# Properties predicted by machine learning for known or invented materials

Crystal; Symmetry; Method; Result
U13Sb13O14; P1; ML-r2SCAN+U+rVV10; abs(P(E_F)) 35 %
Cs6Na2TlSb3Cl18; P21/c; ML-r2SCAN+rVV10; phonon free energy F_ph(600 K) -237 meV/atom
Eu2S2IClO6; R3m; ML-r2SCAN and HSE06; double refraction 0.11
YLiPt4; P-6m2; ML-r²SCAN; interband contribution to ε_2 at 1.25 eV 31
Hf8ScTiN10; P21/m; ML-r²SCAN; unscreened Drude plasma energy 6.0 eV
TaZn2; P63/mmc; ML-r²SCAN; density ρ 12 g/cm3
YAlSb2; C222; ML-r²SCAN; reflectivity at the dip wavelength 43 %
Sc3GaPt2; P4/mmm; ML-r²SCAN; DOS at E_F 0.49 per eV per atom